- WMo₂Te₂Se₄ [P3m1], (022̄7) surface plane, from the bulk band edges: ML-HSE06 hybrid DFT VBM depth below vacuum 5.1 eV
- LaCr₃(BO₃)₄ [R32]: ML-r²SCAN+U E_form -2.8 eV/atom
- CsNO3 [Pmmn]: ML-r2SCAN meta-GGA hole effective mass 7 m₀
- C₁₄H₄N₂O₈Zn₂ [P4₂/mnm]: ML-r²SCAN+rVV10 hole effective mass 8 m₀